Rough figures, taken from calculations and perturbed at random

| formula | symmetry | system | method | remark | result |
|---|---|---|---|---|---|
| m-hafnium(IV) oxide | - | Si_Hf–Ta_Hf center | approximate HSE06 | some electrons of Si_Hf–Ta_Hf(-2) may be the host's own; some electrons of Si_Hf(-2) may be the host's own | binding energy of the complex (positive means attraction) for Si_Hf²⁻ + Ta_Hf⁰ ⇌ (Si_Hf–Ta_Hf)²⁻ -0.11 eV |
| 4H-SiC | P63mc | Cl on C's site next to a vacancy of C | approximate HSE06 | Cl_C–v_C(+5) may not be converged | binding energy of the complex (positive means attraction) for Cl_C³⁺ + V_C²⁺ ⇌ (Cl_C–V_C)⁵⁺ -1.79 eV |